Rough figures, taken from calculations and perturbed at random

[approximate HSE06] CuAu-I ordered InGaAs2 in P-4m2, H interstitial next to one Si atom in place of a host In atom, an ordered alloy: complex binding energy with E_F at the valence band's top = -0.28 eV
[approximate HSE06] cubic Sc2O3 in Ia-3, complex of Zr replacing a Sc atom and an O vacancy: binding energy of the pair in charge state -2 = -0.51 eV